Estimates, from a fitted model

# ML-estimated band gap E_g [eV]; ML-estimated thermal conductivity [W/mK]; ML-estimated optical dielectric constant
TlB3P2S10 | 3.09 1.59 4.9
CsPbBr2.34Cl0.66 | 2.47 0.293 4.0
AgNa2(OH)3 | 3.66 2.31 2.6
AgSb3PbO6 | 2.51 1.06 5.2
Zr3P2Pd3Rh6S23 | 1.23 2.43 10
CsSm0.94La0.06CdSe3 | 2.46 0.72 5.3
AsSb0.6P0.4 | 0.62 2.11 23
MgPbCl6 | 3.03 0.78 3.7
Cs3Bi1.56Sb0.44Br9 | 2.48 0.234 4.3
Y3Co3Ge2PO14 | 3.33 2.17 3.4
Al7Se10 | 3.09 1.97 5.3
Li7.5Na0.5CeO6 | 3.72 4.07 3.3
Zn0.9Co0.1Cl2 (Pna21) | 4.47 1.39 3.0
V2InBiO8 (I41/amd) | 2.37 2.25 5.1
Cd0.7Zn0.3O | 2.61 6.2 4.7
CrSbS4 | 1.01 2.43 10
AlSiO | 1.69 15.4 7.2
BiOBr0.82I0.18 | 2.12 0.86 6.7
Pd0.6B5.4As | 2.29 27.7 8
Ga3Te1.78Se1.22 | 1.60 6.5 8
NaBa3Ca4V7Cu3O28 | 2.04 2.00 3.7
Pb0.29Ge0.71Se | 0.91 0.67 15
CuGa0.33Cr0.67O2 | 2.93 3.88 5.7
Zn0.32Co2.68O4 | 1.67 9.0 6.7
GeBr0.83Zn0.17 | 1.95 1.12 6.7
Ti0.9Zr0.1SiO4 | 4.03 5.1 4.1
NdAgSeO | 2.20 1.69 6.8
RbTbS4 | 2.44 1.55 5.2
Nd7O12 (R-3) | 4.68 3.47 4.3
Tl2Hg3Se0.5Te3.5 (C2/c) | 0.83 0.310 13
Ba3Cd0.25Cu0.75IrO6 | 0.68 1.60 5.5
Cs2Sn2S5 | 2.62 0.81 4.4